ML-r2SCAN gives TeO₃ (space group #165) a bulk modulus of 104 GPa.

ML-r2SCAN predicts that intermetallic IrZn₄ (space group #15) has a bulk modulus of 136 GPa.